Estimates, from a fitted model

ML-estimated volume per atom [Å³]:
H$_4$CuC$_6$BrClO$_2$: 13.0
NdInS$_3$: 22
SrNb$_2$O$_3$(PO$_4$)$_2$: 13.4
Cd$_3$La$_2$S$_6$: 24
La$_{0.04}$Gd$_{0.96}$Ag$_2$Sn: 22
MgSr$_2$SO$_6$: 11.6
Cd$_{0.9}$Mn$_{0.1}$Hg$_4$C$_6$S$_6$Cl$_4$N$_6$ (Fmm2): 22
Ce$_{0.02}$Sr$_{0.98}$Zn$_{13}$: 16.4